Machine-learning estimates, not calculations

According to surrogate r2SCAN+rVV10, GeTe(110) (Fm-3m)/Cu2SiS3(010) (Cc) has a W_sep of 0.38 J m⁻².
According to surrogate r2SCAN+rVV10, Fm-3m PrH2(111) on I-42d CuGaSe2(101) (remark: this method failed a lab check: work of separation) has a W_sep of 1.32 J m⁻².
At the surrogate r2SCAN+rVV10 level, Cu2GeTe3(010) (Imm2)/Bi2O2Se(101) (I4/mmm) (remark: this method failed a lab check: work of separation) shows a W_sep of 0.32 J m⁻².
At the surrogate r2SCAN+rVV10 level, Cmce CoGe2(110) on C2/m Nb6C5(11-1) shows a W_sep of 3.54 J m⁻².
At the surrogate r2SCAN+rVV10 level, Pm-3m Pd3Sn(111) on Fm-3m Co2MnSi(110) shows a W_sep of 3.4 J m⁻².
According to surrogate r2SCAN+rVV10, RuO2(100) (P4_2/mnm)/PrBr3(10-10) (P6_3/m) (remark: this method failed a lab check: work of separation) has a W_sep of 0.74 J m⁻².
At the surrogate r2SCAN+rVV10 level, I41/a SrMoO4(112) on Pmn21 Ag3PSe4(010) shows a W_sep of 0.46 J m⁻².
According to surrogate r2SCAN+rVV10, Pt(111) (Fm-3m)/RuGa2(010) (Fddd) (remark: this method failed a lab check: work of separation) has a W_sep of 3.94 J m⁻².
At the surrogate r2SCAN+rVV10 level, Mn2Au(001) (I4/mmm)/Cu3Au(100) (Pm-3m) shows a W_sep of 2.81 J m⁻².
At the surrogate r2SCAN+rVV10 level, TiTc(111) (Pm-3m)/MgCu2(111) (Fd-3m) shows a W_sep of 3.48 J m⁻².
At the surrogate r2SCAN+rVV10 level, TaAs(001) (I4_1md)/YSi2(103) (I4_1/amd) shows a W_sep of 3.82 J m⁻².
According to surrogate r2SCAN+rVV10, NbAu2(10-11) (P6/mmm)/LaNbO4(110) (C2/c) (remark: this method failed a lab check: work of separation) has a W_sep of 1.17 J m⁻².